Machine-learning estimates, not calculations

Within ML-estimated hybrid DFT (HSE06), the Ge_Si–Pd_C complex in 4H-SiC is found to have an E_b ((Ge_Si–Pd_C)⁺¹ formed from Ge_Si⁰ + Pd_C⁺¹, energy released on pairing) of 0.15 eV.
The In_Zr–Ti_Zr complex in monoclinic ZrO₂ was studied in ML-hybrid DFT (HSE06), where its E_b (E_F at midgap, energy released on pairing) equals 0.14 eV.
Within surrogate hybrid DFT (HSE06), Hf on Mo's site next to a vacancy of S in 2H-MoS2 (P63/mmc) is found to have an E_b (neutral defects, energy released on pairing) of 0.39 eV.
Within ML-predicted hybrid DFT (HSE06), the Ge_Ga–Cuᵢ complex in GaAs is found to have an E_b (neutral defects, energy released on pairing) of 0.55 eV.
Within ML-hybrid DFT (HSE06), the Fᵢ–Naᵢ complex in A-La₂O₃ is found to have an E_b ((Fᵢ–Naᵢ)⁰ formed from Fᵢ⁻¹ + Naᵢ⁺¹, energy released on pairing) of 0.45 eV.
Within surrogate hybrid DFT (HSE06), the B_N–Mo_B complex in h-BN is found to have an E_b ((B_N–Mo_B)⁰ formed from B_N⁰ + Mo_B⁰, energy released on pairing) of 3.97 eV.
Br on O's site next to interstitial Fe in HfO2 (Pca21) was studied in ML-hybrid DFT (HSE06), where its E_b ((Br_O–Feᵢ)⁺² formed from Br_O⁺¹ + Feᵢ⁺¹, energy released on pairing) equals -0.02 eV.
The Zr_Si–Oᵢ complex in Si was studied in estimated hybrid DFT (HSE06), where its E_b (E_F at midgap, energy released on pairing) equals 0.38 eV.